Output of a DFT surrogate for possibly hypothetical materials (not calculations):

Within ML-r2SCAN+rVV10, Ba₇La₆TiAs₂N₁₀ (No. 4) is found to have a magnetic moment of 0.000 μB/atom.

Ba₂ZrSe₄ (No. 139) was studied in ML-r2SCAN+rVV10 and r2SCAN, where its band strength A of the most intense IR absorption equals 1535 km/mol.